Surrogate-model predictions for possibly hypothetical materials (not simulated directly):

Q: What does ML-HSE06 + spin-orbit coupling give for In0.625Ga0.375As/Al0.5625Ga0.4375Sb on InP(001) (remark: this method failed a lab check)?
A: The valence-band edge of In₀.₆₂₅Ga₀.₃₇₅As above that of Al₀.₅₆₂₅Ga₀.₄₃₇₅Sb is -0.60 eV.

Q: What does ML-HSE06 + spin-orbit coupling give for GaAs/Zn0.5Mg0.5S0.875Se0.125 on Ge(001) (remark: this method failed a lab check)?
A: The valence-band edge of GaAs above that of Zn₀.₅Mg₀.₅S₀.₈₇₅Se₀.₁₂₅ is 1.83 eV.

Q: What does ML-HSE06 + spin-orbit coupling give for the AlAs₁₋ₓPₓ (x = 0.8125)/Al₀.₄₃₇₅Ga₀.₅₆₂₅As₀.₅₆₂₅P₀.₄₃₇₅ heterojunction (substrate: GaSb(001)) (remark: this method failed a lab check)?
A: The valence-band edge of AlAs₀.₁₈₇₅P₀.₈₁₂₅ above that of Al₀.₄₃₇₅Ga₀.₅₆₂₅As₀.₅₆₂₅P₀.₄₃₇₅ is -0.35 eV.

Q: What does ML-HSE06 + spin-orbit coupling give for the Hg₀.₁₈₇₅Zn₀.₂₅Cd₀.₄₃₇₅Mg₀.₁₂₅Te/ZnₓMg₁₋ₓTe (x = 0.3125) heterojunction (substrate: MgTe(001)) (remark: this method failed a lab check)?
A: The valence-band edge of Hg₀.₁₈₇₅Zn₀.₂₅Cd₀.₄₃₇₅Mg₀.₁₂₅Te above that of Zn₀.₃₁₂₅Mg₀.₆₈₇₅Te is 0.47 eV.